- Na<sub>2</sub>MgAlGe<sub>2</sub> (P-4m2): ML-DFT (r2SCAN) bulk modulus 35.5 GPa
- melt-quenched amorphous S<sub>40</sub>Si<sub>9</sub>Te<sub>51</sub>: ML-r²SCAN+rVV10 (remark: a learned potential made the glass) density 4.22 g/cm³
- HgZn<sub>3</sub>Se<sub>4</sub> (P-43m), interstitial zinc (Zn<sub>i</sub>) diffusion, ion charge: 2, path: the easiest: ML-HSE06 on a learned potential's paths migration barrier 0.73 eV
- C32H28N4NiO8 (P-1): ML-r²SCAN+rVV10 predicted band gap 1.99 eV
- YPt3 on CdSe(000-1): ML-DFT (r2SCAN) interface energy 0.24 J/m²
- Ca<sub>2</sub>RuO<sub>5</sub> (Pna2<sub>1</sub>): ML-r²SCANh (remark: without LO-TO splitting) highest zone-center phonon frequency 803 cm-1
- Rb<sub>2</sub>AgTaO<sub>4</sub> (P4/mmm), tantalum on the rubidium site, in the growth that favours it most: ML-r²SCAN with HSE06 band edges (remark: further charges may be stable) formation energy with Fermi level in mid gap 5.35 eV
- LiBeB (P2<sub>1</sub>/m): ML-r²SCAN, quasi-harmonic to first order mean linear thermal expansion at 300 K by r2SCAN 19.7 10⁻⁶/K
- Fe<sub>5</sub>Pd<sub>5</sub>Pt<sub>2</sub> (C2/m): ML-r²SCAN, quasi-harmonic to first order mean linear thermal expansion at 300 K by r2SCAN 12.2 10⁻⁶/K
- Ho<sub>2</sub>HgTe<sub>4</sub> (100) surface (Fd-3m): ML-DFT (r2SCAN) surface energy 0.38 J/m2
- Mg3HfO5 (P-1), interstitial H: an ML model of the study of a defect (r²SCAN, against HSE06's band edges, with one trapped carrier's self-interaction removed) (remark: further charges may be stable) defect's formation energy in mid-gap, under the growth that favours it 0.87 eV
- Sr<sub>3</sub>BiBr<sub>3</sub> (Pm-3m): ML-r²SCAN+rVV10 mean electron effective mass 0.41 m_e
- Ag<sub>2</sub>ZrTe<sub>3</sub> (C2/m): ML-r²SCAN+rVV10 (remark: without LO-TO splitting) highest zone-center phonon frequency 199 cm-1
- CoF2 (Ccce): ML-DFT (r2SCAN) hole mass 13.1 m_e
- HfS<sub>3</sub> (Cmcm), chlorine replacing sulfur: ML-r²SCAN+rVV10 with HSE06 band edges (remark: further charges may be stable) transition level above valence band (0/-1) 1.58 eV
- melt-quenched amorphous As<sub>50</sub>Ge<sub>7</sub>Se<sub>43</sub>: ML-r²SCAN+rVV10 (remark: a learned potential made the glass) Young's modulus 17.8 GPa
- Ac<sub>2</sub>PuNpO<sub>10</sub> (P-1), plutonium on the oxygen site: ML-r²SCAN with HSE06 band edges (remark: further charges may be stable) transition level above valence band (+1/0) 2.32 eV
- trigonal ZrS<sub>2</sub>(0001)/Y<sub>2</sub>GeTe<sub>4</sub>(0001) [R-3m] heterointerface: ML-r²SCAN+rVV10 with HSE06 band edges valence offset (film less substrate) -1.17 eV
- ZnSbCl<sub>7</sub> (P2<sub>1</sub>/c): ML-r²SCAN+rVV10 hole mass 9.2 m_e
- melt-quenched amorphous Si<sub>0.72</sub>Al<sub>0.2</sub>Ta<sub>0.08</sub>O<sub>x</sub>N<sub>y</sub> (N/(N+O) = 0.24): ML-DFT (r2SCAN) (remark: a learned potential made the glass) predicted gap with tail states 3.03 eV
- cubic CsF(110)/hexagonal ZnO(11-20) heterointerface: ML-r²SCAN+rVV10 with HSE06 band edges valence offset (film less substrate) -1.85 eV
- SmTh<sub>3</sub>N<sub>4</sub> (10-11) surface (R-3m): ML-RPBE adsorption energy of CO by RPBE -1.61 eV
- amorphous Mg23Se24Te53: ML-r²SCAN with HSE06's shift (remark: a learned potential made the glass; this method failed a lab check) predicted Tauc gap 1.05 eV
- Ac<sub>2</sub>PtO<sub>4</sub> (Cmce), neutral oxygen vacancy, O-rich: ML-DFT (r2SCAN) formation energy 3.39 eV